{"formula": "PrAlAsH", "sg": "P4/nmm", "xc": "ML-DFT-HSE06", "remark": "4f levels left out", "predicted energy band gap [eV]": 0.00}
{"formula": "CdO2", "sg": "Pa-3", "case": "(110) surface plane, from the bulk band edges", "xc": "ML-DFT-r2SCAN", "ionisation energy [eV]": 5.23}
{"formula": "Rh", "sg": "P63/mmc", "case": "dilute Si solute", "xc": "ML-DFT-r2SCAN", "enthalpy of solution from the pure element [eV]": -1.60}
{"formula": "Ti4Mn3Fe", "sg": "P4/mmm", "xc": "ML-DFT-r2SCAN", "plasma energy [eV]": 4.24}
{"formula": "HgB4Sb4Te", "sg": "Cm", "case": "(31-3) surface", "xc": "an ML model of the study of adsorption in HSE06+D4 (starting from r²SCAN+rVV10's structures)", "adsorption energy ΔE_O calculated with HSE06+D4 [eV]": -0.47}
{"formula": "V2Al5Ge5", "sg": "Cmcm", "xc": "ML-DFT-r2SCAN", "predicted energy band gap [eV]": 0.00}
{"formula": "Ti3ZnC", "sg": "Cmcm", "xc": "ML-DFT-r2SCAN", "room-temperature resistivity [μΩ·cm]": 49}
{"formula": "BiTa3O9", "sg": "P21/m", "xc": "ML-DFT-r2SCAN", "shear modulus μ [GPa]": 81}